| formula | symmetry | system | functional | remark | result |
|---|---|---|---|---|---|
| ordered inverse spinel O4TiZn2 | - | nitrogen substituting for oxygen | ML-r2SCAN with HSE06 band edges | further charges may be stable | E(-/0) - E_VBM 1.53 eV |
| ordered W0.875Mo0.125Se2 | P-6m2 | iron substituting for molybdenum, in the growth environment that most promotes this defect | ML-r2SCAN+rVV10 with HSE06 band edges | further charges may be stable | defect formation energy E^f for a mid-gap Fermi level 1.64 eV |
| junction between SrZrO3 and La0.5Bi0.5In0.5Lu0.5O3, coherently strained to (001)-oriented BaZrO3 | - | - | an ML model of a dielectric-dependent hybrid + spin-orbit coupling | this method failed a lab check | CBO (La0.5Bi0.5In0.5Lu0.5O3 − SrZrO3) -0.67 eV |
| amorphous Ta89La11 oxide | - | - | an ML model of a learned potential | - | density (d) 6.09 g/cm^3 |
| FeSiTi | Ima2 | (1 0 0) facet | ML-r²SCAN | - | WF 4.11 eV |
| KCa4P2I3 | R-3m | - | ML-r2SCANh | - | formation enthalpy -1.69 eV atom⁻¹ |
| TbHg(100)/MoSe2(0001) interface | - | - | ML-r2SCAN+rVV10 | this method failed a lab check | separation work 1.59 J/m2 |
| Cd in Au at 750 K | - | - | ML-r²SCAN | - | free energy of solute segregation to grain boundaries -0.23 eV |
| Bi3AlO6 | Cmc21 | - | ML-r2SCANh | without LO-TO splitting | highest optical phonon frequency at Γ 761 cm-1 |
| amorphous silicon-antimony-sulfur (11 at.% Si, 14 at.% Sb and 75 at.% S) | - | - | an ML model of a learned potential | - | density (d) 2.60 g/cm^3 |
| C | P63/mmc | chromium dissolved at low concentration | ML-r2SCAN+rVV10 | - | solution energy relative to the elemental solute 5.00 eV |
| MgS3Zn2 | Fdd2 | - | ML-r²SCAN | - | isotopically pure average lattice thermal conductivity at 300 K (r2SCAN, BTE) 13.7 W/m·K |